Q: What does ML-HSE06 + SOC give for In0.8125Ga0.1875As/In0.5625Ga0.4375Sb on InP(001) (remark: this method failed a lab check)?
A: The hole barrier from the first layer into the second is -0.95 eV.

Task: estimate the ML-HSE06 + SOC result for the junction between InGaP (In fraction 0.875) and In₀.₅₆₂₅Ga₀.₄₃₇₅As₀.₃₁₂₅P₀.₆₈₇₅, pseudomorphic on GaAs(001) (remark: this method failed a lab check).
Answer: hole barrier from the first layer into the second -0.12 eV

Q: What does ML-HSE06 + SOC give for the junction between GaAsSb (Sb fraction 0.875) and GaSb, pseudomorphic on InP(001) (remark: this method failed a lab check)?
A: The hole barrier from the first layer into the second is -0.10 eV.

Task: estimate the ML-HSE06 + SOC result for the junction between SiGe (Ge fraction 0.96875) and Ge, pseudomorphic on Si₀.₂₅Ge₀.₇₅(001) (remark: this method failed a lab check).
Answer: hole barrier from the first layer into the second -0.03 eV

Q: What does ML-HSE06 + SOC give for the junction between InGaP (In fraction 0.1875) and GaAsP (P fraction 0.25), pseudomorphic on GaAs(001) (remark: this method failed a lab check)?
A: The hole barrier from the first layer into the second is -0.28 eV.

Q: What does ML-HSE06 + SOC give for Zn0.25Cd0.75Se/InP0.875Sb0.125 on Zn0.25Cd0.75Se(001) (remark: this method failed a lab check)?
A: The hole barrier from the first layer into the second is -0.66 eV.

Q: What does ML-HSE06 + SOC give for In0.0625Al0.6875Ga0.25N/Al0.8125Ga0.1875N on GaN(0001) (remark: this method failed a lab check)?
A: The hole barrier from the first layer into the second is 0.05 eV.

Task: estimate the ML-HSE06 + SOC result for the junction between GaAsP (P fraction 0.75) and AlP, pseudomorphic on Al₀.₆₈₇₅Ga₀.₃₁₂₅P(001) (remark: this method failed a lab check).
Answer: hole barrier from the first layer into the second 0.81 eV

Q: What does ML-HSE06 + SOC give for the junction between GaN and In₀.₁₂₅Al₀.₈₁₂₅Ga₀.₀₆₂₅N, pseudomorphic on AlN(0001) (remark: this method failed a lab check)?
A: The hole barrier from the first layer into the second is 0.47 eV.

Q: What does ML-HSE06 + SOC give for the junction between GaAsSb (Sb fraction 0.9375) and In₀.₇₅Ga₀.₂₅As₀.₁₈₇₅P₀.₈₁₂₅, pseudomorphic on Si₀.₇₅Ge₀.₂₅(001) (remark: this method failed a lab check)?
A: The hole barrier from the first layer into the second is 1.29 eV.

Q: What does ML-HSE06 + SOC give for the junction between AlGaSb (Al fraction 0.4375) and AlGaSb (Al fraction 0.6875), pseudomorphic on InAs(001) (remark: this method failed a lab check)?
A: The hole barrier from the first layer into the second is 0.11 eV.

Q: What does ML-HSE06 + SOC give for Ge/In0.1875Al0.8125As0.9375Sb0.0625 on Si0.5Ge0.5(001) (remark: this method failed a lab check)?
A: The hole barrier from the first layer into the second is 0.85 eV.

Task: estimate the ML-HSE06 + SOC result for the junction between ZnCdSe (Zn fraction 0.6875) and Zn₀.₁₂₅Mg₀.₈₇₅S₀.₃₁₂₅Se₀.₆₈₇₅, pseudomorphic on Zn₀.₇₅Cd₀.₂₅Se(001) (remark: this method failed a lab check).
Answer: hole barrier from the first layer into the second 0.91 eV

Q: What does ML-HSE06 + SOC give for the junction between In₀.₁₈₇₅Al₀.₈₁₂₅As₀.₈₁₂₅P₀.₁₈₇₅ and InGaP (In fraction 0.5), pseudomorphic on InAs(001) (remark: this method failed a lab check)?
A: The hole barrier from the first layer into the second is -0.11 eV.

Task: estimate the ML-HSE06 + SOC result for the junction between Zn₀.₄₃₇₅Mg₀.₅₆₂₅S₀.₅₆₂₅Se₀.₄₃₇₅ and GaAs, pseudomorphic on InP(001) (remark: this method failed a lab check).
Answer: hole barrier from the first layer into the second -1.67 eV

Q: What does ML-HSE06 + SOC give for MgS/GaAs0.5625Sb0.4375 on InP(001) (remark: this method failed a lab check)?
A: The hole barrier from the first layer into the second is -2.38 eV.

Q: What does ML-HSE06 + SOC give for the junction between AlGaN (Al fraction 0.1875) and In₀.₁₂₅Al₀.₈₁₂₅Ga₀.₀₆₂₅N, pseudomorphic on Al₀.₁₈₇₅Ga₀.₈₁₂₅N(10−10) (remark: this method failed a lab check)?
A: The hole barrier from the first layer into the second is 0.31 eV.

Task: estimate the ML-HSE06 + SOC result for the junction between AlGaN (Al fraction 0.8125) and InAlN (In fraction 0.1875), pseudomorphic on In₀.₃₇₅Ga₀.₆₂₅N(0001) (remark: this method failed a lab check).
Answer: hole barrier from the first layer into the second 0.02 eV

Task: estimate the ML-HSE06 + SOC result for Al0.8125Ga0.1875As0.75P0.25/GaAs on Ge(110) (remark: this method failed a lab check).
Answer: hole barrier from the first layer into the second -0.57 eV

Q: What does ML-HSE06 + SOC give for the junction between GaSb and InAlAs (In fraction 0.8125), pseudomorphic on In₀.₆₂₅Ga₀.₃₇₅As(001) (remark: this method failed a lab check)?
A: The hole barrier from the first layer into the second is 0.85 eV.

Task: estimate the ML-HSE06 + SOC result for Si0.90625Ge0.0625Sn0.03125/Si0.78125Ge0.21875 on Ge(001) (remark: this method failed a lab check).
Answer: hole barrier from the first layer into the second -0.04 eV

Q: What does ML-HSE06 + SOC give for Al0.25Ga0.75P/Si0.1875Ge0.8125 on Si0.59375Ge0.40625(110) (remark: this method failed a lab check)?
A: The hole barrier from the first layer into the second is -1.11 eV.

Q: What does ML-HSE06 + SOC give for the junction between In₀.₂₅Ga₀.₇₅As₀.₁₈₇₅Sb₀.₈₁₂₅ and InP, pseudomorphic on InAs(001) (remark: this method failed a lab check)?
A: The hole barrier from the first layer into the second is 0.81 eV.

Task: estimate the ML-HSE06 + SOC result for the junction between In₀.₆₂₅Ga₀.₃₇₅As₀.₉₃₇₅P₀.₀₆₂₅ and InP, pseudomorphic on InAs₀.₃₁₂₅P₀.₆₈₇₅(001) (remark: this method failed a lab check).
Answer: hole barrier from the first layer into the second 0.39 eV

Task: estimate the ML-HSE06 + SOC result for AlP0.6875Sb0.3125/AlAs0.5Sb0.5 on InP(001) (remark: this method failed a lab check).
Answer: hole barrier from the first layer into the second -0.10 eV

Q: What does ML-HSE06 + SOC give for the junction between Al₀.₅Ga₀.₅As₀.₃₁₂₅P₀.₆₈₇₅ and SiGe (Ge fraction 0.25), pseudomorphic on InP(001) (remark: this method failed a lab check)?
A: The hole barrier from the first layer into the second is -0.42 eV.

Task: estimate the ML-HSE06 + SOC result for the junction between AlAsP (P fraction 0.0625) and Al₀.₅Ga₀.₅As₀.₈₁₂₅Sb₀.₁₈₇₅, pseudomorphic on GaAs(001) (remark: this method failed a lab check).
Answer: hole barrier from the first layer into the second -0.68 eV

Q: What does ML-HSE06 + SOC give for the junction between GaAsP (P fraction 0.5625) and Al₀.₅₆₂₅Ga₀.₄₃₇₅As₀.₈₁₂₅P₀.₁₈₇₅, pseudomorphic on GaAs(001) (remark: this method failed a lab check)?
A: The hole barrier from the first layer into the second is 0.23 eV.

Q: What does ML-HSE06 + SOC give for Cd0.375Mg0.625Te/Hg0.0625Cd0.9375Te on CdTe(001) (remark: this method failed a lab check)?
A: The hole barrier from the first layer into the second is -0.43 eV.

Q: What does ML-HSE06 + SOC give for the junction between In₀.₄₃₇₅Ga₀.₅₆₂₅As₀.₇₅P₀.₂₅ and Hg₀.₅₆₂₅Cd₀.₄₃₇₅S₀.₄₃₇₅Se₀.₅₆₂₅, pseudomorphic on InP(001) (remark: this method failed a lab check)?
A: The hole barrier from the first layer into the second is 0.42 eV.

Task: estimate the ML-HSE06 + SOC result for In0.25Al0.75N/In0.1875Al0.8125N on ZnO(0001) (remark: this method failed a lab check).
Answer: hole barrier from the first layer into the second 0.06 eV

Task: estimate the ML-HSE06 + SOC result for the junction between ZnCdSe (Zn fraction 0.5) and Zn₀.₂₅Cd₀.₁₂₅Mg₀.₆₂₅Se, pseudomorphic on Mg₀.₆₂₅Cd₀.₃₇₅Se(001) (remark: this method failed a lab check).
Answer: hole barrier from the first layer into the second 0.49 eV